Calculated results with some random noise added

With approximate HSE06, we obtain for one P atom in place of a host Si atom paired with the P_Si substitutional defect at nearest-neighbour distance in 4H-SiC a neutral complex dissociation energy of 0.16 eV.
Calculations on In on Sn's site next to Na on Sn's site in tetragonal SnO with approximate HSE06 yield a stabilization energy of the pair in In_Sn(-1) + Na_Sn(-1) → In_Sn–Na_Sn(-2) of -0.53 eV.
Calculations on Zr at a site normally held by Al next to C on the N sublattice in 2H-AlN with approximate HSE06 (remark: C_N–Zr_Al(+4) may not be converged) yield a ε(+4/+3) above the valence band maximum of 0.36 eV.
Calculations on diffusing Ni interstitials, q = 0 in wurtzite GaN with approximate HSE06 yield a hopping barrier for long-range diffusion (within the (0 0 1) plane) of 1.2 eV.
Calculations on the Mg_Hf-W_Hf pair in Hf0.5Zr0.5O2 in hafnia's polar orthorhombic form, with Hf and Zr in alternate (001) planes with approximate HSE06 yield an energy gain upon Mg_Hf(-2) + W_Hf(0) → Mg_Hf–W_Hf(-2) of 0.51 eV.
Calculations on one La atom in place of a host Hf atom immediately neighbouring a single Sr atom replacing Hf in m-HfO2 with approximate HSE06 (remark: the host may rearrange around La_Hf–Sr_Hf(0); the host may rearrange around La_Hf(+2); the host may rearrange around Sr_Hf(+2)) yield a binding energy evaluated at the host's own trapped hole's level of -0.08 eV.
With approximate HSE06, we obtain for C on O's site next to Ga on Al's site in alpha-Al2O3 a (0/-1) level measured from the valence band maximum of 3.76 eV.
With approximate HSE06, we obtain for a H atom at an interstitial site beside a Ti atom occupying a Hf site in hafnon, HfSiO4 a transition level above valence band (-2/-3) of 6.19 eV.
With approximate HSE06, we obtain for a Li atom occupying a Mg site next to a Ti atom occupying a Mg site in MgO [Fm-3m] a binding energy in the neutral charge state of 5.1 eV.
With approximate r2SCAN, we obtain for interstitial Cl atoms in the +1 charge state in bixbyite Sc2O3 a long-range migration barrier (in all three dimensions) of 1.52 eV.
With approximate HSE06, we obtain for the +1 state of K interstitial in BN [F-43m] (zinc-blende) a kinetic barrier to long-range diffusion (in all three dimensions) of 1.42 eV.
Calculations on Li substituting for Ga beside Be on the Ga site in β-Ga2O3 with approximate HSE06 yield a charge-neutral pair binding energy of 0.7 eV.
With approximate HSE06, we obtain for a S_Si substitution beside substitutional Pt on the Si sublattice in diamond cubic Si [Fd-3m] a transition level above valence band (+1/0) of 0.76 eV.
Calculations on N on the C sublattice as a nearest neighbour of N on the C sublattice in diamond with approximate HSE06 yield a binding energy (positive if they attract) (N_C(0) + N_C(0) → N_C–N_C(0)) of 4.24 eV.
Calculations on the B_Si-P_Si pair in α-quartz SiO2 with approximate HSE06 (remark: the host may rearrange around B_Si–P_Si(-2)) yield a 0/-2 level, VBM-referenced of 7.14 eV.
With approximate HSE06, we obtain for Pd in interstitial configuration in the 0 charge state in β-Si3N4 a migration energy (along [0 0 1]) of 0.21 eV.
With approximate HSE06, we obtain for Ag on Zn's site next to a vacancy of Zn in zinc-blende ZnS (remark: Ag_Zn–v_Zn can rearrange into a lower defect) a transition level for -2/-3 relative to the VBM of 1.52 eV.
Calculations on In migration by the vacancy mechanism in TiO2 [I41/amd] (anatase, on Ti's site, paired with a vacancy of Ti, charge -5) with approximate r2SCAN (remark: The guest and the vacancy have formal charges of one sign, so they may repel, and be kept together only by the definition) yield a rate-limiting migration barrier (along [0 1 0]) of 2.06 eV.
With approximate HSE06, we obtain for Te on P's site next to Zn on Ga's site in zinc-blende GaP a binding energy of the pair in charge state 0 of 0.62 eV.
With approximate HSE06, we obtain for Hf on the Ge sublattice as a nearest neighbour of substitutional P on the Ge site in alpha-quartz GeO2 [P3121] (remark: the host may rearrange around Hf_Ge–P_Ge(-1); the host may rearrange around P_Ge(-1)) a fixed-charge binding energy for Hf_Ge(0) + P_Ge(-1) → Hf_Ge–P_Ge(-1) of 0.71 eV.
Calculations on the Li interstitial with charge +1 in bixbyite In2O3 with approximate HSE06 yield a rate-limiting migration barrier (in all three dimensions) of 0.36 eV.